{"compound": "Ca6In9Pt12Rh4", "space_group": "Cm", "method": "ML-r2SCAN", "interband ε2 (0.5 eV)": 89}
{"compound": "CaAgAu2Al2", "space_group": "P-3m1", "method": "ML-r2SCAN", "interband ε2 (0.5 eV)": 46}
{"compound": "Ca8Hf4In3Ag9", "space_group": "Pm", "method": "ML-r2SCAN", "interband ε2 (0.5 eV)": 64}
{"compound": "MoNi15Sn4", "space_group": "I-4c2", "method": "ML-r2SCAN", "interband ε2 (0.5 eV)": 65}